Machine-learning estimates, not calculations

compound & system & functional & binding energy (positive if they attract) (F_O(+1) + Te_O(-2) → F_O–Te_O(-1)) [eV] \\
\hline
baddeleyite-type HfO$_{2}$ & nearest-neighbor Te$_{O}$–F$_{O}$ pair & surrogate DFT-HSE06 & 1.4 \\